{"compound": "LiK2As", "space_group": "Pmmn", "method": "ML-r2SCAN+rVV10 shifted to the HSE06 gap", "efficiency of an ideal solar cell 0.5 μm thick by direct absorption [%]": 25.3}
{"compound": "Ac1 Mn2 O8 Zr1", "space_group": "P2/m, No. 10", "method": "ML-r2SCAN shifted to the HSE06 gap", "efficiency of an ideal solar cell 0.5 μm thick by direct absorption [%]": 18.1}
{"compound": "Br3 La2 N1", "space_group": "Ibam, No. 72", "method": "ML-r2SCAN+rVV10 shifted to the HSE06 gap", "efficiency of an ideal solar cell 0.5 μm thick by direct absorption [%]": 0.0}
{"compound": "Cs3 F9 Fe1 W1", "space_group": "C2/c, No. 15", "method": "ML-r2SCAN+U shifted to the HSE06 gap", "efficiency of an ideal solar cell 0.5 μm thick by direct absorption [%]": 0.5}
{"compound": "Pa1 Rb1 S3", "space_group": "Pm-3m, No. 221", "method": "ML-r2SCAN+rVV10 shifted to the HSE06 gap", "efficiency of an ideal solar cell 0.5 μm thick by direct absorption [%]": 21.6}
{"compound": "Cr1 In3 O12 Sc3", "space_group": "Pm, No. 6", "method": "ML-r2SCAN shifted to the HSE06 gap", "efficiency of an ideal solar cell 0.5 μm thick by direct absorption [%]": 17.5}
{"compound": "WSeBr4", "space_group": "P-1", "method": "ML-r2SCAN+U+rVV10 shifted to the HSE06 gap", "efficiency of an ideal solar cell 0.5 μm thick by direct absorption [%]": 23.0}
{"compound": "Ho1 O2", "space_group": "P21/c, No. 14", "method": "ML-r2SCAN shifted to the HSE06 gap", "efficiency of an ideal solar cell 0.5 μm thick by direct absorption [%]": 0.1}
{"compound": "Hg1 In1 S4 Zn2", "space_group": "I-42m, No. 121", "method": "ML-r2SCAN shifted to the HSE06 gap", "efficiency of an ideal solar cell 0.5 μm thick by direct absorption [%]": 23.3}
{"compound": "CH7O9", "space_group": "P21/c, No. 14", "method": "ML-r2SCAN+rVV10 shifted to the HSE06 gap", "efficiency of an ideal solar cell 0.5 μm thick by direct absorption [%]": 0.1}
{"compound": "Ag2 Br6 Rb1 Sc1", "space_group": "R-3, No. 148", "method": "ML-r2SCAN+rVV10 shifted to the HSE06 gap", "efficiency of an ideal solar cell 0.5 μm thick by direct absorption [%]": 0.0}
{"compound": "Cu1 F6 Ra1 Rb2", "space_group": "I4/mmm, No. 139", "method": "ML-r2SCAN shifted to the HSE06 gap", "efficiency of an ideal solar cell 0.5 μm thick by direct absorption [%]": 0.1}